Machine-learning estimates, not calculations

diamond cubic Si [Fd-3m], Ge_Si-Cl_i complex / ML-HSE06 / association energy for Ge_Si(0) + Cl_i(+1) → Ge_Si–Cl_i(+1): -0.05 eV
zinc-blende InP, interstitial H paired with an extra, interstitial Ni atom / ML-estimated HSE06 / equilibrium binding energy at the conduction band's bottom: 0.53 eV